Estimated by a model fitted to DFT

Crystal	Space group	Case	Method	Remark	Result
hexagonal La2O3	-	Al_La-Te_O complex	surrogate HSE06	shallow levels aren't counted	location of ε(+6/+4) above the valence band edge 0.88 eV
HfZrO4	Pc	Be occupying one Hf site and substitutional Ga on the O site side by side, an ordered alloy	ML-predicted HSE06	shallow levels aren't counted	location of ε(-2/-3) above the valence band edge 3.85 eV
C-type Y2O3	-	S_O substitutional defect next to interstitial Be	ML-predicted HSE06	-	binding energy, neutral complex from neutral partners 0.37 eV
wurtzite ZnO	P63mc	substitutional P on the Zn sublattice beside F at an O site	surrogate HSE06	shallow levels aren't counted	transition level above valence band (+4/+2) 1.18 eV